# Values estimated by a neural network

formula & space group & case & method & remark & result \\
\hline
IrVTe$_{4}$ & #31 & (0 1 2) surface & ML-r²SCAN & - & work function Φ 4.90 eV \\
amorphous Zr0.8Nb0.2O2.1 on 3C-SiC & - & - & ML-r²SCAN with hybrid band edges & a learned potential made the glass; this method failed a lab check & electron barrier from 3C-SiC into Zr$_{0.8}$Nb$_{0.2}$O$_{2.1}$ 1.41 eV \\
Al0.6875Ga0.3125Sb/In0.6875Ga0.3125As0.3125P0.6875 on InP(110) & - & - & ML-HSE06 + spin-orbit coupling & this method failed a lab check & hole barrier from Al$_{0.6875}$Ga$_{0.3125}$Sb into In$_{0.6875}$Ga$_{0.3125}$As$_{0.3125}$P$_{0.6875}$ 0.87 eV \\
a-P$_{22.4}$La$_{8.7}$O$_{68.9}$ & - & - & ML-r²SCAN with HSE06's shift & a learned potential made the glass; this method failed a lab check & estimated E$_{g}$ (Tauc) 6.90 eV \\
Al$_{10}$Fe$_{13}$Ni & #187 & (11-22) surface & ML-RPBE & - & energy of hydrogen adsorption with the revised Perdew–Burke–Ernzerhof (RPBE) functional -0.54 eV \\
MgTe & F-43m & Mg and Te on each other's sites, charge: 0 & ML-r²SCAN+rVV10 & - & site-exchange energy for two neighboring atoms 7.58 eV \\
Mn$_{6}$Te$_{2}$O$_{9}$ & #44 & - & ML-r²SCAN+U & - & G 21.6 GPa \\
Ni$_{3}$SnMn$_{2}$ & #123 & - & ML-r²SCAN & - & estimated energy band gap 0.00 eV \\